A machine-learned model estimated all of the following values to approximate the stated functional; they are not calculations or measurements. Some random noise has been added.

According to ML-estimated DFT-r2SCAN, the interfacial segregation energy (energy at the preferred interface site, taking the semiconductor interior as zero) for the Mo_i defect at the interface between Pt and Si(001) (remark: an idealized interface) equals -2.2 eV.
If ML-estimated DFT-r2SCAN is used for the Sb-on-Si substitution at the interface of Si(110) with an overlayer of ErSi (CrB type) (remark: an idealized interface), the resulting interfacial dopant segregation energy is -0.7 eV.
Within ML-estimated DFT-HSE06, the complex binding energy (energy cost of separating the pair) for neutral defects for P on O's site next to interstitial Al in cubic Sc2O3 (Ia-3) comes to 4.1 eV.
When a substitutional P atom in the interfacial region of Ru (hcp)/Ge(001) (remark: an idealized interface) is treated with ML-estimated DFT-r2SCAN, the segregation energy per dopant atom is -1.8 eV.
